Machine-learning estimates, not calculations

With estimated r2SCAN+rVV10, we obtain for Pm-3m TbMg(100) on I4/mcm W2B(101) a work of separation of 3.83 J/m².
Calculations on Ta2N(10-10) covered by LuPd(110) with estimated r2SCAN+rVV10 yield a work of separation of 3 J/m².
Calculations on Ta2N(10-10) covered by RuAl(111) with estimated r2SCAN+rVV10 yield a work of separation of 5.27 J/m².
With estimated r2SCAN+rVV10, we obtain for CdP2(100) covered by LaNi2(100) (remark: this method failed a lab check: work of separation) a work of separation of 2.04 J/m².
With estimated r2SCAN+rVV10, we obtain for cubic ZrO2(111) covered by Cu2SnTe3(101) (remark: this method failed a lab check: work of separation) a work of separation of 0.52 J/m².
Calculations on Pm-3m RuAl(100) on R-3 CrI3(0001) with estimated r2SCAN+rVV10 (remark: this method failed a lab check: work of separation) yield a work of separation of 1.72 J/m².
Calculations on Mn2Au(001) covered by YSi(010) with estimated r2SCAN+rVV10 yield a work of separation of 2.29 J/m².
With estimated r2SCAN+rVV10, we obtain for P63/mmc Ti2GaC(0001) on Pbcn Mo2C(010) a work of separation of 4.83 J/m².
Calculations on ZrS3(001) covered by ZrRh3(100) with estimated r2SCAN+rVV10 (remark: this method failed a lab check: work of separation) yield a work of separation of 2.25 J/m².
With estimated r2SCAN+rVV10, we obtain for Pnma Cs2S(001) on I-42d AgGaSe2(110) a work of separation of 0.43 J/m².
Calculations on Cu3NbS4(110) covered by RbPrSe2(10-14) with estimated r2SCAN+rVV10 yield a work of separation of 0.73 J/m².
Calculations on FeP2(010) covered by TmMg(100) with estimated r2SCAN+rVV10 (remark: this method failed a lab check: work of separation) yield a work of separation of 3.3 J/m².